Formula & Space group & Method & Hole mass [m_e] \\
\hline
SrAuLaSe3 & Cc & ML-DFT-r2SCAN & 0.95 \\